Estimates from a network trained on simulations for materials that may not exist (not calculations)

N3S4 (R-3m) was studied in ML-DFT-PBEsol, where its phonon-limited resistivity at 300 K equals 51 μΩ cm. Within ML-DFT-r2SCAN, a neutral Te vacancy in Ge3SiTe5 (P-3) (Te-rich) is found to have a defect formation energy of 1.17 eV. trigonal Sc₄AgPd₃Au (P31m, trigonal) was studied in ML-DFT-r2SCAN, where its plasma frequency equals 4.16 eV. The (101̄) facet of monoclinic ferrous molybdate (P2/c, monoclinic) was studied in ML-DFT-r2SCAN, where its ionization energy equals 5.11 eV. the interface of LaAlO₃ with CaTi₀.₂₅Zr₀.₇₅O₃ grown on LaSc₀.₂₅In₀.₇₅O₃(001) was studied in an ML model of a dielectric-dependent hybrid + spin-orbit coupling (remark: this method failed a lab check), where its electron barrier from the first layer into the second equals -0.57 eV. triclinic Ba₇(HPO₄)₄(PO₄)₂ (P1̄, triclinic) was studied in ML-DFT-r2SCAN, where its shear modulus equals 26.5 GPa. orthorhombic RuVP (Pnma, orthorhombic) was studied in ML-DFT-r2SCAN (remark: without LO-TO splitting), where its top optical phonon equals 427 cm-1. Within ML-r2SCAN+rVV10, Sn and Mg on each other's sites in MgSn2As2 (R-3m) (charge: 0) is found to have an energy to exchange two nearby atoms of 0.54 eV.